# Properties predicted by machine learning (not simulated directly)

We ran ML-r2SCAN+rVV10 on K2CdSnTeSeS2 (P1) and found that its m_e* is 0.44 mₑ.
We ran ML-r2SCAN with HSE06 band edges on Ge-site N in half-Heusler AlLiGe (at the chemical potential limit most favorable to the defect) (remark: further charges may be stable) and found that its formation energy with the Fermi level at midgap is 3.71 eV.
When rhombohedral calcium iridium oxide Ca3Ir2O9 (R-3c) is calculated with ML-DFT (r2SCAN), the average linear thermal expansion coefficient at 300 K is 10.9 ×10⁻⁶ K⁻¹.
When As on Se's site in GaSe (P63/mmc) is calculated with ML-hybrid DFT (HSE06) (remark: further charges may be stable), the (0/-1) level relative to the valence band maximum is 0.13 eV.
We ran ML-DFT (r2SCAN) on amorphous Ge0.25Si0.75 (remark: a learned potential made the glass) and found that its density ρ is 4.11 g/cm³.
When amorphous Ge38Se46Si16 is calculated with an ML model of a learned potential, the density ρ is 4.11 g/cm³.
We ran ML-DFT (r2SCAN) on Se2Zn4In3Ru (P-4m2) and found that its bulk modulus is 64 GPa.
We ran ML-r2SCAN+rVV10 on trigonal scandium indium tin fluoride ScInSnF6 (P3m1) and found that its m_e* is 1.03 mₑ.
When a (201) slab of tetragonal lithium strontium oxide LiSrO (P4_2/mmc) is calculated with ML-DFT (r2SCAN), the surface energy is 0.57 J/m^2.
When FePtGa (P63/mmc) is calculated with ML-DFT (r2SCAN), the estimated energy gap is 0.00 eV.
We ran ML-r2SCAN+rVV10 on the Mo-terminated Mo3Si(001) (A15 structure)–Tl(0001) interface (remark: this method failed a lab check) and found that its interface separation energy is 1.86 J/m^2.
We ran ML-r2SCAN+rVV10 on P63/mmc NiSb(10-10) on P63/mmc BaNiO3(10-10) (remark: this method failed a lab check) and found that its work of separation per unit area is 0.41 J/m^2.